According to ML-HSE06+SOC, the ZnxCd1−xSe (x = 0.6875)/Zn0.8125Cd0.1875S0.25Se0.75 interface on InP(001) has a predicted second layer's gap of 1.94 eV.